crystal  theory  remark  work of separation [J/m²]
InSb(110) covered by MgAl2C2(10-11)  ML-r2SCAN+rVV10  this method failed a lab check  0.56
BaO2(001) covered by monoclinic MoO2(010)  ML-r2SCAN+rVV10  this method failed a lab check  0.40
F-43m CdSe(110) on Immm Li2PdO2(001)  ML-r2SCAN+rVV10  this method failed a lab check  0.39
Gd3NbO7(010) covered by Al(111)  ML-r2SCAN+rVV10  this method failed a lab check  0.85
ZrS2(0001) covered by Hf(0001)  ML-r2SCAN+rVV10  this method failed a lab check  2.40
P63/mmc GaS(0001) on Cm ScAl3N4(010) [wurtzite (11-20)], fit 2  ML-r2SCAN+rVV10  this method failed a lab check  0.36
SnO2(100) covered by AlInN2(010) [wurtzite (10-10)]  ML-r2SCAN+rVV10  this method failed a lab check  1.37
Th3Sb4(110) covered by Na2Se(110)  ML-r2SCAN+rVV10  this method failed a lab check  0.82
P-3m1 AgScSe2(0001) on Fm-3m Yb(111)  ML-r2SCAN+rVV10  this method failed a lab check  2.05
HgF2(100) covered by AlGaAs2(112) [zincblende (110)]  ML-r2SCAN+rVV10  this method failed a lab check  2.84
CaMg2Sb2(10-11) covered by MoSe2(0001)  ML-r2SCAN+rVV10  this method failed a lab check  0.37
CaZn2As2(10-11) covered by BeO(10-10)  ML-r2SCAN+rVV10  this method failed a lab check  0.57
Cu2GeTe3(010) covered by V3B2(110)  ML-r2SCAN+rVV10  this method failed a lab check  2.68
MgB9N(10-11) covered by TiAl3(001)  ML-r2SCAN+rVV10  this method failed a lab check  3.47
NdCuS2(001) covered by Hf3Al3C5(0001)  ML-r2SCAN+rVV10  this method failed a lab check  1.79
Cmce BaB2Se6(001) on C2/m Ga2O3(100), fit 2  ML-r2SCAN+rVV10  this method failed a lab check  0.30